ML-DFT-r2SCAN gives ordered Mg0.25Zn0.75O (Fddd, no. 70) a high-frequency dielectric constant ε∞ (r2SCAN) of 4.2.
ML-r2SCAN+U predicts that MnIn2TeO8 (Cmmm) has a predicted electronic band gap of 1.3 eV.
ML-r2SCAN+rVV10 with HSE06 band edges gives Va(Te) in Be2Cd9Hg4Te15 (P63, no. 173) (under the most favorable growth conditions for the defect) (remark: further charges may be stable) an energy of defect formation with the Fermi level at the gap centre of 1.5 eV.
ML-DFT-r2SCAN predicts that the (101) YPtAg2 surface (I4/mmm, no. 139) has a work function φ of 4.0 eV.
ML-DFT-r2SCAN predicts that amorphous SiO2/HfO2 with a mixed-oxide dipole layer (50% Be, 50% Ra) (remark: a learned potential made the glass; this method failed a lab check; the HfO2 is largely crystalline) has a Vth change of -0.67 V.
ML-r2SCAN+U predicts that Sc2Mn4V3O15 (P-1, no. 2) has a hole effective mass of 10 m0.
ML-r2SCAN+rVV10 with HSE06 band edges gives 1L BiOCl/Tl(10-10) (remark: this method failed a lab check) a Schottky barrier to the conduction band of -0.4 eV.
an ML model of the study of adsorption in HSE06+D4 (starting from r2SCAN's structures) predicts that the (010) surface of Tm3Al3Mo4Pd4C (Cm) has a CO adsorption energy (HSE06+D4) of -2.6 eV.
ML-r2SCAN+rVV10 predicts that a MgCl2(0001)/LaZn5(10-10) stack (remark: this method failed a lab check) has an ideal work of separation (W_sep) of 0.3 J m⁻².
ML-r2SCAN+rVV10 predicts that I4/mcm Nb5Si3(110) on R-3m B6P(01-12) (remark: this method failed a lab check) has an ideal work of separation (W_sep) of 4.0 J m⁻².
ML-r2SCAN+rVV10 gives Sr(001) on top of Ti-terminated Ti3AlC2(0001) (remark: this method failed a lab check) a separation work of 1.7 J m⁻².
ML-DFT-HSE06 gives the (100) NiMo2O4 surface (Fd-3m, no. 227) (from the bulk band edges) an ionization potential of 4.8 eV.